Rough figures, taken from calculations and perturbed at random

| crystal | symmetry | case | functional | remark | result |
|---|---|---|---|---|---|
| α-quartz SiO2 | P3221 | B on Si's site next to Zr on Si's site | approximate HSE06 | the host may rearrange around B_Si–Zr_Si(+1) | transition level above valence band (+1/0) 0.26 eV |
| zinc-blende ZnTe | - | vacancy of Te next to a vacancy of Te | approximate HSE06 | v_Te–v_Te can rearrange into a lower defect; v_Te can rearrange into a lower defect | binding energy (positive if they attract) (v_Te(+2) + v_Te(+2) → v_Te–v_Te(+4)) -1.13 eV |
| La2O3 | P-3m1 | Br(i) in the +1 charge state, hexagonal | approximate r2SCAN | - | long-range migration barrier (within the (0 0 1) plane) 2.17 eV |
| α-Al2O3 | - | single O vacancy immediately neighbouring a vacancy left by a missing Al atom | approximate HSE06 | the host may rearrange around v_Al–v_O(+2); v_Al can rearrange into a lower defect | defect-pair binding energy for v_Al(0) + v_O(+2) → v_Al–v_O(+2) 1.8 eV |
| 4H-SiC | P63mc | H interstitial next to an extra, interstitial H atom | approximate HSE06 | - | Fermi-level-dependent binding energy at the valence band's top -0.04 eV |
| wurtzite GaN | P63mc | arsenic at a nitrogen site paired with cadmium in place of one gallium atom | approximate HSE06 | As_N–Cd_Ga(+3) can rearrange into a lower defect; As_N–Cd_Ga can rearrange into a lower defect | binding energy of the pair in charge state +3 1.42 eV |
| CaF2 | - | interstitially diffusing Ga, q = +3, fluorite-type | approximate HSE06 | r2SCAN's barrier changed by -0.60 eV from the smaller supercell to the larger, so it may not be converged in the cell's size | migration barrier (in all three dimensions) 1.31 eV |
| baddeleyite (ZrO2) | - | N on the O sublattice in the first coordination shell of one Ga atom in place of a host Zr atom | approximate HSE06 | - | binding energy (attraction positive) for Ga_Zr(-1) + N_O(+4) → Ga_Zr–N_O(+3) 2.72 eV |
| zinc-blende SiGe | F-43m | nearest-neighbor pair of the silicon vacancy and tin replacing a germanium atom, an ordered alloy | approximate HSE06 | - | transition level below conduction band (0/-1) 0.82 eV |
| polar orthorhombic HfO2 | - | Mg in place of one Hf atom paired with a H_i interstitial | approximate HSE06 | - | position of the -1/-3 level above the VBM 4.05 eV |
| rock-salt MgO | - | F on O's site next to F on O's site | approximate HSE06 | - | transition level for +2/0 relative to the VBM 5.99 eV |
| 2H-WS2 | P63/mmc | Mo at a W site beside Cl substituting for S | approximate HSE06 | - | complex binding energy for total charge 0 0.61 eV |